Sample: CuTeS₀.₄Se₁.₆. Known ML-estimated room-temperature thermal conductivity: 1.43 W/m·K.
Sample: Cd₀.₂₂Mn₀.₇₈Te. Known ML-estimated room-temperature thermal conductivity: 2.11 W/m·K.
Sample: AgAl₀.₇₃In₀.₂₇Se₂. Known ML-estimated room-temperature thermal conductivity: 0.454 W/m·K.
Sample: Cs₃Al₂P₃. Known ML-estimated room-temperature thermal conductivity: 2.14 W/m·K.
Sample: Hf0.98W0.02Br3.1 (P63/mcm). Known ML-estimated room-temperature thermal conductivity: 0.85 W/m·K.
Sample: CsSrGa2AgTe5. Known ML-estimated room-temperature thermal conductivity: 0.447 W/m·K.
Sample: KAg₅Te₃. Known ML-estimated room-temperature thermal conductivity: 0.283 W/m·K.
Sample: PrZr₃TlTe₂S₆. Known ML-estimated room-temperature thermal conductivity: 1.07 W/m·K.
Sample: Yb2Ce4SO8. Known ML-estimated room-temperature thermal conductivity: 2.88 W/m·K.